Estimated by a model fitted to DFT

alpha-Al2O3, complex of a single Zr atom replacing Al and Cu occupying one Al site at nearest-neighbour separation / surrogate HSE06 (remark: shallow levels aren't counted) / E_C − ε(-2/-3) 0.1 eV
bixbyite Sc2O3, complex of Na occupying one Sc site and Te occupying one O site at nearest-neighbour separation / ML-estimated HSE06 / binding energy (positive if they attract) (between neutral defects) 3.84 eV